an ML model of a dielectric-dependent hybrid with spin–orbit coupling gives the YScS3/Ba0.5Sr0.5ZrO3 heterojunction, coherently strained to (001)-oriented BiAl0.25Sc0.75O3 (remark: this method failed a lab check) an Ec(Ba0.5Sr0.5ZrO3) - Ec(YScS3) of 0.0 eV.
an ML model of a dielectric-dependent hybrid with spin–orbit coupling gives the K0.5Ag0.5TaO3/LaGaO3 heterojunction, coherently strained to (001)-oriented SrTiO3 (remark: this method failed a lab check) an Ec(LaGaO3) - Ec(K0.5Ag0.5TaO3) of 1.9 eV.
an ML model of a dielectric-dependent hybrid with spin–orbit coupling gives the β-AlIn0.5Ga0.5O3/β-AlIn0.25Ga0.75O3 heterojunction, coherently strained to (−201)-oriented β-Al1.25Ga0.75O3 (remark: this method failed a lab check) an Ec(β-AlIn0.25Ga0.75O3) - Ec(β-AlIn0.5Ga0.5O3) of 0.4 eV.
an ML model of a dielectric-dependent hybrid with spin–orbit coupling predicts that the SrHf0.75Ti0.25O3/PbSnO3 heterojunction, coherently strained to (001)-oriented LaYO3 (remark: this method failed a lab check) has an Ec(PbSnO3) - Ec(SrHf0.75Ti0.25O3) of -1.0 eV.
an ML model of a dielectric-dependent hybrid with spin–orbit coupling gives the PbZrO3/La0.5Y0.5ScO3 heterojunction, coherently strained to (001)-oriented SrTiO3 (remark: this method failed a lab check) an Ec(La0.5Y0.5ScO3) - Ec(PbZrO3) of 2.3 eV.
an ML model of a dielectric-dependent hybrid with spin–orbit coupling predicts that the β-Al2O3/β-Al0.75In0.5Ga0.75O3 heterojunction, coherently strained to (−201)-oriented β-Ga2O3 (remark: this method failed a lab check) has an Ec(β-Al0.75In0.5Ga0.75O3) - Ec(β-Al2O3) of -1.5 eV.
an ML model of a dielectric-dependent hybrid with spin–orbit coupling predicts that the PbSnO3/BiAlO3 heterojunction, coherently strained to (001)-oriented SrZr0.5Ti0.5O3 (remark: this method failed a lab check) has an Ec(BiAlO3) - Ec(PbSnO3) of -0.4 eV.
an ML model of a dielectric-dependent hybrid with spin–orbit coupling predicts that the PbSnO3/Y0.5Bi0.5Al0.25Sc0.75O3 heterojunction, coherently strained to (001)-oriented Sr0.5Pb0.5HfO3 (remark: this method failed a lab check) has an Ec(Y0.5Bi0.5Al0.25Sc0.75O3) - Ec(PbSnO3) of 1.2 eV.
an ML model of a dielectric-dependent hybrid with spin–orbit coupling gives the PbSnO3/YIn0.5Lu0.5O3 heterojunction, coherently strained to (001)-oriented K0.5Na0.5TaO3 (remark: this method failed a lab check) an Ec(YIn0.5Lu0.5O3) - Ec(PbSnO3) of 2.5 eV.
an ML model of a dielectric-dependent hybrid with spin–orbit coupling predicts that the SrSn0.25Ti0.75O3/CaZr0.75Ti0.25O3 heterojunction, coherently strained to (001)-oriented LaAlO3 (remark: this method failed a lab check) has an Ec(CaZr0.75Ti0.25O3) - Ec(SrSn0.25Ti0.75O3) of 1.0 eV.
an ML model of a dielectric-dependent hybrid with spin–orbit coupling predicts that KTaO3/SrSnO3 on PrScO3(001) (remark: this method failed a lab check) has an Ec(SrSnO3) - Ec(KTaO3) of 0.2 eV.
an ML model of a dielectric-dependent hybrid with spin–orbit coupling predicts that the β-In0.5Ga1.5O3/β-Al0.5Ga1.5O3 heterojunction, coherently strained to (010)-oriented β-In0.25Ga1.75O3 (remark: this method failed a lab check) has an Ec(β-Al0.5Ga1.5O3) - Ec(β-In0.5Ga1.5O3) of 0.8 eV.
an ML model of a dielectric-dependent hybrid with spin–orbit coupling predicts that the K0.5Na0.5NbO3/PbTiO3 heterojunction, coherently strained to (001)-oriented NaSbO3 (remark: this method failed a lab check) has an Ec(PbTiO3) - Ec(K0.5Na0.5NbO3) of 0.5 eV.
an ML model of a dielectric-dependent hybrid with spin–orbit coupling predicts that the PbSnO3/BaZrO3 heterojunction, coherently strained to (001)-oriented PrScO3 (remark: this method failed a lab check) has an Ec(BaZrO3) - Ec(PbSnO3) of 1.4 eV.
an ML model of a dielectric-dependent hybrid with spin–orbit coupling predicts that the SrSnO3/SrHfO3 heterojunction, coherently strained to (001)-oriented NdScO3 (remark: this method failed a lab check) has an Ec(SrHfO3) - Ec(SrSnO3) of 2.2 eV.
an ML model of a dielectric-dependent hybrid with spin–orbit coupling predicts that the β-Ga2O3/β-Al1.25Ga0.75O3 heterojunction, coherently strained to (001)-oriented β-AlGaO3 (remark: this method failed a lab check) has an Ec(β-Al1.25Ga0.75O3) - Ec(β-Ga2O3) of 1.2 eV.
an ML model of a dielectric-dependent hybrid with spin–orbit coupling gives the β-Al1.5Ga0.5O3/β-AlIn0.25Ga0.75O3 heterojunction, coherently strained to (−201)-oriented β-Al1.5In0.5O3 (remark: this method failed a lab check) an Ec(β-AlIn0.25Ga0.75O3) - Ec(β-Al1.5Ga0.5O3) of -0.6 eV.
an ML model of a dielectric-dependent hybrid with spin–orbit coupling gives PbTiO3/K0.5Na0.5NbO3 on Ba0.5Pb0.5TiO3(001) (remark: this method failed a lab check) an Ec(K0.5Na0.5NbO3) - Ec(PbTiO3) of -0.4 eV.
an ML model of a dielectric-dependent hybrid with spin–orbit coupling predicts that the Sr0.5Ca0.5Zr0.75Hf0.25O3/CaZr0.5Ti0.5O3 heterojunction, coherently strained to (001)-oriented AgNbO3 (remark: this method failed a lab check) has an Ec(CaZr0.5Ti0.5O3) - Ec(Sr0.5Ca0.5Zr0.75Hf0.25O3) of -1.0 eV.
an ML model of a dielectric-dependent hybrid with spin–orbit coupling predicts that the LaAl0.5Y0.5O3/KTa0.25Nb0.75O3 heterojunction, coherently strained to (001)-oriented K0.5Ag0.5NbO3 (remark: this method failed a lab check) has an Ec(KTa0.25Nb0.75O3) - Ec(LaAl0.5Y0.5O3) of -3.7 eV.
an ML model of a dielectric-dependent hybrid with spin–orbit coupling gives the Ba0.5Pb0.5TiO3/KTa0.5Nb0.5O3 heterojunction, coherently strained to (001)-oriented NaTa0.25Sb0.75O3 (remark: this method failed a lab check) an Ec(KTa0.5Nb0.5O3) - Ec(Ba0.5Pb0.5TiO3) of -0.3 eV.
an ML model of a dielectric-dependent hybrid with spin–orbit coupling gives KNbO3/CaHf0.25Sn0.75O3 on SrTiO3(001) (remark: this method failed a lab check) an Ec(CaHf0.25Sn0.75O3) - Ec(KNbO3) of 2.3 eV.
an ML model of a dielectric-dependent hybrid with spin–orbit coupling gives the β-Al0.75Ga1.25O3/β-Al1.5In0.25Ga0.25O3 heterojunction, coherently strained to (001)-oriented β-Al0.5In0.25Ga1.25O3 (remark: this method failed a lab check) an Ec(β-Al1.5In0.25Ga0.25O3) - Ec(β-Al0.75Ga1.25O3) of 0.3 eV.
an ML model of a dielectric-dependent hybrid with spin–orbit coupling predicts that the β-Al1.25Ga0.75O3/β-Al1.5Ga0.5O3 heterojunction, coherently strained to (−201)-oriented β-Al0.5In0.5GaO3 (remark: this method failed a lab check) has an Ec(β-Al1.5Ga0.5O3) - Ec(β-Al1.25Ga0.75O3) of 0.2 eV.
an ML model of a dielectric-dependent hybrid with spin–orbit coupling predicts that the β-Al0.75Ga1.25O3/β-Al1.5In0.5O3 heterojunction, coherently strained to (−201)-oriented β-Ga2O3 (remark: this method failed a lab check) has an Ec(β-Al1.5In0.5O3) - Ec(β-Al0.75Ga1.25O3) of 0.4 eV.
an ML model of a dielectric-dependent hybrid with spin–orbit coupling gives the NaTaO3/KTaO3 heterojunction, coherently strained to (001)-oriented PbZrO3 (remark: this method failed a lab check) an Ec(KTaO3) - Ec(NaTaO3) of -0.3 eV.
an ML model of a dielectric-dependent hybrid with spin–orbit coupling predicts that the β-Al0.25In0.5Ga1.25O3/β-Al0.75In0.25GaO3 heterojunction, coherently strained to (001)-oriented β-Ga2O3 (remark: this method failed a lab check) has an Ec(β-Al0.75In0.25GaO3) - Ec(β-Al0.25In0.5Ga1.25O3) of 0.6 eV.
an ML model of a dielectric-dependent hybrid with spin–orbit coupling predicts that the Sr0.5Ca0.5Hf0.5Sn0.5O3/KTa0.75Sb0.25O3 heterojunction, coherently strained to (001)-oriented KTaO3 (remark: this method failed a lab check) has an Ec(KTa0.75Sb0.25O3) - Ec(Sr0.5Ca0.5Hf0.5Sn0.5O3) of -2.5 eV.
an ML model of a dielectric-dependent hybrid with spin–orbit coupling predicts that the SrHf0.5Sn0.5O3/La0.5Y0.5ScO3 heterojunction, coherently strained to (001)-oriented PbSnO3 (remark: this method failed a lab check) has an Ec(La0.5Y0.5ScO3) - Ec(SrHf0.5Sn0.5O3) of 0.0 eV.
an ML model of a dielectric-dependent hybrid with spin–orbit coupling predicts that NaNb0.75Sb0.25O3/Ba0.5Sr0.5GeO3 on PrScO3(001) (remark: this method failed a lab check) has an Ec(Ba0.5Sr0.5GeO3) - Ec(NaNb0.75Sb0.25O3) of -1.4 eV.
an ML model of a dielectric-dependent hybrid with spin–orbit coupling predicts that the LaScO3/CaZr0.25Sn0.75O3 heterojunction, coherently strained to (001)-oriented LaGa0.5Sc0.5O3 (remark: this method failed a lab check) has an Ec(CaZr0.25Sn0.75O3) - Ec(LaScO3) of -1.3 eV.
an ML model of a dielectric-dependent hybrid with spin–orbit coupling gives the SrGeO3/NaSbO3 heterojunction, coherently strained to (001)-oriented Y0.5Bi0.5Sc0.25Lu0.75O3 (remark: this method failed a lab check) an Ec(NaSbO3) - Ec(SrGeO3) of -0.1 eV.